Machine-learning estimates, not calculations

[estimated r2SCAN+rVV10] cubic PdCu3(110) deposited on cubic Nb3Ge(110): interface separation energy = 4.4 J/m^2
[estimated r2SCAN+rVV10] Fm-3m ScSe(100) on R-3c NaNO3(11-20) (remark: this method failed a lab check: work of separation): interface separation energy = 1 J/m^2
[estimated r2SCAN+rVV10] C15 PrMg2(110) deposited on rhombohedral Ca2PI(10-14) (remark: this method failed a lab check: work of separation): interface separation energy = 0.94 J/m^2
[estimated r2SCAN+rVV10] Pm-3m YbIn(110) on P-6m2 WC(11-20): interface separation energy = 3.3 J/m^2
[estimated r2SCAN+rVV10] P63/mmc Zn(0001) on P42/mnm RuO2(100): interface separation energy = 1.7 J/m^2
[estimated r2SCAN+rVV10] hexagonal HfB2(11-20) deposited on orthorhombic Bi2GeO5(100) (remark: this method failed a lab check: work of separation): interface separation energy = 3.16 J/m^2
[estimated r2SCAN+rVV10] Zn(0001) on ThO2(110) (fluorite structure) (remark: this method failed a lab check: a work of adhesion's change between two substrates): work of interfacial separation per unit area = 0.83 J/m^2
[estimated r2SCAN+rVV10] orthorhombic CuTe(001) deposited on CrB-type TaB(010): interface separation energy = 2.35 J/m^2
[estimated r2SCAN+rVV10] cubic AuZn(111) deposited on α-CdP2(100) (remark: this method failed a lab check: work of separation): interface separation energy = 1.23 J/m^2
[estimated r2SCAN+rVV10] orthorhombic LaYO3(001) deposited on tetragonal AlInAs2(112) [zincblende (110)]: interface separation energy = 1.52 J/m^2
[estimated r2SCAN+rVV10] hexagonal Nb2AlC(0001) deposited on cubic BeSe(100) (remark: this method failed a lab check: work of separation): interface separation energy = 2.26 J/m^2
[estimated r2SCAN+rVV10] hexagonal Ti3Se4(10-10) deposited on rhombohedral PtTe(0001): interface separation energy = 1.06 J/m^2
[estimated r2SCAN+rVV10] cubic YbHg(100) deposited on orthorhombic Nb2B3(010): interface separation energy = 2.67 J/m^2
[estimated r2SCAN+rVV10] I4/mcm Ni2B(110) on P3121 Te(10-10) (remark: this method failed a lab check: work of separation): interface separation energy = 2.65 J/m^2
[estimated r2SCAN+rVV10] CaCu5-type YCo5(10-10) deposited on orthorhombic Ca2Sn(001) (remark: this method failed a lab check: work of separation): interface separation energy = 2.64 J/m^2
[estimated r2SCAN+rVV10] hexagonal Re(0001) deposited on fcc Pt(111): interface separation energy = 6.05 J/m^2
[estimated r2SCAN+rVV10] tetragonal Ni2B(211) deposited on tetragonal NbPd3(101): interface separation energy = 4.64 J/m^2
[estimated r2SCAN+rVV10] tetragonal TeO2(110) deposited on rhombohedral RbLuS2(0001): interface separation energy = 0.96 J/m^2
[estimated r2SCAN+rVV10] TiSi2-type RuAl2(001) deposited on cubic Rb2O(111): interface separation energy = 0.56 J/m^2
[estimated r2SCAN+rVV10] cubic TaC(100) deposited on orthorhombic Rh2S3(100) (remark: this method failed a lab check: work of separation): interface separation energy = 1.48 J/m^2
[estimated r2SCAN+rVV10] CoAl(110) on top of α-cristobalite-type SiO2(001) (remark: this method failed a lab check: a work of adhesion's change between two substrates): work of interfacial separation per unit area = 2.09 J/m^2
[estimated r2SCAN+rVV10] Re(0001) on top of Na2O(110) (remark: this method failed a lab check: a work of adhesion's change between two substrates): work of interfacial separation per unit area = 1.23 J/m^2
[estimated r2SCAN+rVV10] cubic LuMg(100) deposited on rhombohedral Ga2O3(01-12) (remark: this method failed a lab check: work of separation): interface separation energy = 3.73 J/m^2
[estimated r2SCAN+rVV10] tetragonal Zr5Te4(100) deposited on cubic LaMg(110): interface separation energy = 1.13 J/m^2
[estimated r2SCAN+rVV10] tetragonal TiGa3(001) deposited on fcc Ni(100): interface separation energy = 4.22 J/m^2
[estimated r2SCAN+rVV10] L-Mg2NF(001) deposited on cubic BaF2(110): interface separation energy = 0.73 J/m^2
[estimated r2SCAN+rVV10] orthorhombic Ti6Ge5(010) deposited on orthorhombic SiS2(010) (remark: this method failed a lab check: work of separation): interface separation energy = 0.44 J/m^2
[estimated r2SCAN+rVV10] L12 VRh3(100) deposited on monoclinic HfSe3(001) (remark: this method failed a lab check: work of separation): interface separation energy = 1.99 J/m^2
[estimated r2SCAN+rVV10] rhombohedral BaGeF6(10-10) deposited on hexagonal MnTe(0001): interface separation energy = 0.44 J/m^2
[estimated r2SCAN+rVV10] orthorhombic Pd3B(010) deposited on rhombohedral B13C2(0001): interface separation energy = 3.64 J/m^2
[estimated r2SCAN+rVV10] P6/mmm AlB2(10-12) on Pm-3m HoHg(110): interface separation energy = 2.67 J/m^2
[estimated r2SCAN+rVV10] Fe(110) on top of WC-terminated W2C(110) (remark: this method has passed no lab check, and failed one on pairs that react): work of interfacial separation per unit area = 4.43 J/m^2